Surrogate-model predictions

hexagonal lanthanum(0001)/trigonal Co2AlSi2(11-20) interface by estimated r2SCAN+rVV10 → work of separation 2.82 J/m²
hexagonal cobalt(10-11)/tetragonal zirconium silicon selenide (001) interface by estimated r2SCAN+rVV10 → work of separation 1.44 J/m²
cubic zirconium nitride (100)/bcc cesium(110) interface by estimated r2SCAN+rVV10 → work of separation 0.33 J/m²
rhombohedral calcium hexafluoroplatinate (01-12)/silica(101) [I-42d] interface by estimated r2SCAN+rVV10 → work of separation 1.48 J/m²
vanadium(110)/lanthanum gallate (120) stack by estimated r2SCAN+rVV10 (remark: this method failed a lab check: a work of adhesion's change between two substrates) → work of separation 2.76 J/m²
I-42m Cu2WS4(001) on P-3m1 Ag2BaS2(0001) by estimated r2SCAN+rVV10 → work of separation 0.48 J/m²
CaF2-type nickel disilicide (111)/cubic gallium phosphide (111)B interface by estimated r2SCAN+rVV10 (remark: this method failed a lab check: work of separation) → work of separation 1.67 J/m²
titanium aluminide (101)/scandium disilicate (110) stack by estimated r2SCAN+rVV10 (remark: this method failed a lab check: a work of adhesion's change between two substrates) → work of separation 1.31 J/m²
NiAs-type rhodium monotelluride (10-10)/rutile-type iridium oxide (100) interface by estimated r2SCAN+rVV10 → work of separation 0.95 J/m²
simple cubic polonium(100)/tetragonal copper indium sulfide (110) interface by estimated r2SCAN+rVV10 (remark: this method failed a lab check: work of separation) → work of separation 0.56 J/m²
P213 RhSi(110) on Fm-3m Ca(100) by estimated r2SCAN+rVV10 → work of separation 2.37 J/m²
tetragonal tantalum dioxide (100)/TiAl3-type NbGa3(101) interface by estimated r2SCAN+rVV10 → work of separation 2.01 J/m²
WC-type zirconium monotelluride (10-10)/MAX-phase Zr2InN(0001) interface by estimated r2SCAN+rVV10 → work of separation 2.07 J/m²
tetragonal molybdenum dioxide (001)/orthorhombic GeAsSe(001) interface by estimated r2SCAN+rVV10 (remark: this method failed a lab check: work of separation) → work of separation 0.89 J/m²
P63/mmc PtSb(10-10) on Fddd Ag2SO4(011) by estimated r2SCAN+rVV10 (remark: this method failed a lab check: work of separation) → work of separation 0.97 J/m²
tetragonal FeNi(100)/monoclinic hafnium triselenide (10-1) interface by estimated r2SCAN+rVV10 (remark: this method failed a lab check: work of separation) → work of separation 2.46 J/m²